Crystal  Symmetry  Case  Theory  Phonon frequency below which 90% of the heat is carried [cm-1]
Zn₈In₂SiTe₇S₄  Immm  at 300 K  ML-r2SCAN meta-GGA  88
RaMg₂Si₂O₇  Cmcm  at 300 K  ML-r2SCAN meta-GGA  322